Neither calculated nor measured, every value below is a machine-learned model's estimate of what the named method would find. Some random noise has been added.

If you need the relaxed adhesion energy (work per area to split the interface, minimized over which surface keeps the impurity) for the Mo(110)/anti-anatase-type Mo2N(001) boundary decorated with 12.0 atoms of Cr per square nanometre (remark: not checked against measurements), surrogate r2SCAN gives 4.39 J/m2.
If you need the interfacial work of separation (both surfaces relaxed, impurity retained by the one that binds it more strongly) for TiAl(101) on Ti-ended Ti5Si3(0001) (Mn5Si3 structure) with an amount of H equivalent to 0.43 ML trapped beneath the film (remark: not checked against measurements), surrogate r2SCAN gives 2.1 J/m².
Based on surrogate r2SCAN, the work of separation (relaxed, with the impurity staying on whichever surface gives the lower energy) for the Ru(0001)/YF3(001) (β-YF3 structure) junction incorporating 8.0 atoms/nm² of B (remark: not checked against measurements) is estimated at 0.90 J/m².
For a system consisting of TiN(001) on fluorite-type CaF2(110) with Cl at 13.3 atoms per nm² where the two meet (remark: this method failed a lab check: a work of adhesion's change between two substrates), the surrogate r2SCAN+rVV10 work of separation (relaxed separated slabs minus the joined interface, per unit area, with the impurity on its preferred side) is 0.4 J/m2.
In the surrogate r2SCAN description of a film of Ni(111) on VN(110) (rock salt structure) with H at a coverage of 1/4 ML at the interface (remark: not checked against measurements), the work of adhesion (energy per area to part the interface into relaxed surfaces, leaving the impurity where the energy is lower) is 2.49 J/m2.
Property: separation energy per unit area (after relaxation, impurity kept on the side that minimizes the energy); system: a layer of Al3Sc(111) on a substrate of rutile-type IrO2(100) with 9.2 B atoms per square nanometre sandwiched between them (remark: not checked against measurements); surrogate r2SCAN value: 3.6 J/m2.
For the relaxed film-substrate work of separation for an interface holding 9.0 Cr atoms per square nanometre between Sn(100) and TaN(10-11) (ε-TaN structure) (remark: not checked against measurements), the surrogate r2SCAN value is 2.53 J/m2.
For an interface holding F at 0.83 monolayer coverage between Ba(110) and rock salt-type VC(110) (remark: not checked against measurements), the relaxed separation work (lower of the values for leaving the impurity on the film or on the substrate) at the surrogate r2SCAN level of theory is about 2.1 J/m2.
If you need the relaxed separation energy per unit area for CuPd(110) on rutile-type RuO2(100) with C impurities at 6.2e14 cm⁻² where the two meet (remark: not checked against measurements), surrogate r2SCAN gives 1.23 J/m².
In surrogate r2SCAN+rVV10, the separation energy per unit area (after relaxation, impurity kept on the side that minimizes the energy) associated with an interface holding Cl at a dose of 1.3e15 cm^-2 between Cu(001) and Mo2N(001) (anti-anatase structure) (remark: this method has passed no lab check, and failed one on pairs that react) is 2.5 J/m2.
Result for an interface holding H at a dose of 1.3e15 cm^-2 between Al(111) and HfSi2(101) (C49 structure) (remark: this method has passed no lab check, and failed one on pairs that react), surrogate r2SCAN+rVV10 level, work of adhesion (energy per area to part the interface into relaxed surfaces, leaving the impurity where the energy is lower): about 1.0 J/m².
Note on the Co(0001)/N-ended MoN(11-20) (δ-MoN structure) stack with S impurities at 8.1e14 cm⁻² between the layers (remark: not checked against measurements): relaxed film-substrate work of separation with surrogate r2SCAN is 0.3 J/m².
For Rh(111) on δ-MoN-type MoN(10-11) with 0.55 ML of S between them (remark: not checked against measurements), we find the surrogate r2SCAN work of separation to be 1.6 J/m².
In the surrogate r2SCAN+rVV10 description of fluorite-type SrF2(110) coated with Al(111), with 7.1e14 Cr atoms per square centimetre at the boundary (remark: this method failed a lab check: a work of adhesion's change between two substrates), the work of separation (relaxed separated slabs minus the joined interface, per unit area, with the impurity on its preferred side) is 0.4 J/m2.
For VSi-ended A15-type V3Si(001) covered first with F at a dose of 3.7e14 cm^-2 and then with In(101) (remark: this method has passed no lab check, and failed one on pairs that react), the surrogate r2SCAN+rVV10 work of separation (relaxed, with the impurity staying on whichever surface gives the lower energy) is 1.47 J/m2.
For reference, the surrogate r2SCAN+rVV10 relaxed separation work (lower of the values for leaving the impurity on the film or on the substrate) for Cr(110) on baddeleyite-type HfO2(-111) with 9.2e14 atoms/cm² of Al where the two meet (remark: this method failed a lab check: a work of adhesion's change between two substrates) is about 1.4 J/m².
Next is the W(110)/LaPO4(010) (monazite structure) interface with B at a dose of 9.3e14 cm^-2 (remark: not checked against measurements), where surrogate r2SCAN puts the interfacial work of separation (both surfaces relaxed, impurity retained by the one that binds it more strongly) at about 0.5 J/m².
In surrogate r2SCAN+rVV10, the work of separation (relaxed separated slabs minus the joined interface, per unit area, with the impurity on its preferred side) associated with Ni(001) bonded to delafossite-type PtCoO2(01-12) with H impurities at 1.1e15 cm⁻² in between (remark: this method has passed no lab check, and failed one on pairs that react) is about 2.2 J/m².
